Output of a DFT surrogate for real and hypothetical materials (not first-principles results).

crystal	space group	functional	remark	highest zone-center phonon [cm-1]
MnBaS2	Cmcm, No. 63	ML-r2SCAN+rVV10	without LO-TO splitting	340
Mg3PN3	P2_1, No. 4	ML-r2SCAN	without LO-TO splitting	949
Cr2SnO4	I4_1/amd, No. 141	ML-HSE06	without LO-TO splitting	697
MgLa2N	Immm, No. 71	ML-r2SCAN	without LO-TO splitting	398
Ti6Si5	Ibam	ML-r2SCAN	without LO-TO splitting	464
BeCuAgGeS4	I-4, No. 82	ML-r2SCAN	without LO-TO splitting	494
CrAu3Se4	P-43m, No. 215	ML-r2SCAN	without LO-TO splitting	283
W2SnY4Se13	Aem2, No. 39	ML-r2SCAN+rVV10	without LO-TO splitting	293
HgCa4Cl8	C2, No. 5	ML-r2SCAN+rVV10	without LO-TO splitting	271
Sc10Si2Sn2Te13	C2/m, No. 12	ML-r2SCAN+rVV10	without LO-TO splitting	324
K6Co2O5	P42/mnm	ML-r2SCAN+U	without LO-TO splitting	656
Mg4CdS5	P3m1	ML-r2SCAN	without LO-TO splitting	400
Ca2AcTm4AsS9	Pnma	ML-r2SCAN	without LO-TO splitting	343
K3Ba2InBi4S11	Cc	ML-r2SCAN+rVV10	without LO-TO splitting	315
GePtSe4	C2/m, No. 12	ML-r2SCAN+rVV10	without LO-TO splitting	257
Ba2LaSbO6	P21/c	ML-r2SCAN	without LO-TO splitting	715
MoPb2Sr3O9	C2/m, No. 12	ML-r2SCAN+U	without LO-TO splitting	709
BiBa4O6	R-3c, No. 167	ML-r2SCAN	without LO-TO splitting	469
ZnHg4S5	P3m1, No. 156	ML-r2SCAN+rVV10	without LO-TO splitting	325
Ca3Mo3C	Fd-3m, No. 227	ML-r2SCAN	without LO-TO splitting	698
ZnS3	Pmmn	ML-r2SCAN	without LO-TO splitting	509
MgSO4	I4_1/amd, No. 141	ML-PBEsol+U	without LO-TO splitting	1177
Ag2GaHo2S6	C2/m	ML-r2SCAN	without LO-TO splitting	319
Hf15Nb3Sb2Ru12	Cmcm, No. 63	ML-r2SCAN	without LO-TO splitting	252